| Formula | Space group | System | Functional | Remark | Result |
|---|---|---|---|---|---|
| amorphous Al42Sc30Ti28 oxide | - | - | ML-r2SCAN+rVV10 | a learned potential made the glass | formation energy -3.43 eV/atom |
| triclinic La4Gd2B3N9 | P1, triclinic | Be substituting for B | ML-HSE | further charges may be stable | transition level above valence band (0/-1) 0.13 eV |
| (001) tetragonal ordered Cs0.5K0.5BrF surface | I4mm, tetragonal | from the bulk band edges | ML-r²SCAN | - | ionization potential 5.36 eV |
| SnSe monolayer in contact with Ta(110) | - | - | ML-r2SCAN+rVV10 | - | unrelaxed work of separation 4.30 J/m² |